Surrogate-model predictions

formula, space group, system, method, remark, result
ordered Hf₀.₅Zr₀.₅O₂, Pc, "pair made of a Ba-on-Hf substitution and a Hf vacancy defect, alloy with ordered site occupancy", ML-estimated HSE06, shallow levels aren't counted, transition level above valence band (-4/-6) 2.63 eV
h-boron nitride, -, pair made of an interstitial Cr atom and an interstitial F atom, ML-predicted HSE06, -, binding energy (positive if they attract) (Cr_i(+2) + F_i(-1) → Cr_i–F_i(+1)) 3.15 eV
platinum, -, Vac_{Pt}-mediated Cr_{Pt} diffusion, ML-predicted r2SCAN, -, migration barrier 1.21 eV
fluorite-type cobalt disilicide, Fm3̄m, Vac_{Si}-mediated Ag_{Si} diffusion, ML-estimated r2SCAN, -, migration barrier 1.84 eV
rutile germanium dioxide, P4₂/mnm, pair made of a Mg-on-Ge substitution and a Ti-on-Ge substitution, ML-estimated HSE06, -, binding energy (positive if they attract) (Mg_Ge(0) + Ti_Ge(0) → Mg_Ge–Ti_Ge(0)) 0.3 eV
wurtzite BeO, P63mc, vacancy of O next to interstitial Cr, ML-HSE06, -, binding energy (positive if they attract) (v_O(+2) + Cr_i(+1) → v_O–Cr_i(+3)) 0.06 eV
alpha-quartz silica, -, pair made of a Hf-on-Si substitution and a Sr-on-Si substitution, ML-HSE06, shallow levels aren't counted, transition level above valence band (+1/0) 0.97 eV
4H-SiC, P63mc, Al on Si's site next to Zn on C's site, ML-HSE06, shallow levels aren't counted, transition level above valence band (+1/0) 0.7 eV
rhombohedral lanthanum aluminate, -, pair made of a Ga-on-Al substitution and a La vacancy defect, surrogate HSE06, shallow levels aren't counted, transition level below conduction band (-1/-3) 4.49 eV
indium phosphide, -, pair made of a F-on-P substitution and an I-on-P substitution, ML-predicted HSE06, -, binding energy (positive if they attract) (F_P(0) + I_P(+2) → F_P–I_P(+2)) 0.73 eV
monoclinic HfO2, P21/c, N on O's site next to Sn on Hf's site, estimated HSE06, shallow levels aren't counted, transition level above valence band (+5/+4) 0.57 eV
2H-molybdenum disulfide, -, pair made of an Al-on-Mo substitution and a Ca-on-Mo substitution, estimated HSE06, -, binding energy (positive if they attract) (Al_Mo(-1) + Ca_Mo(-1) → Al_Mo–Ca_Mo(-2)) 0.69 eV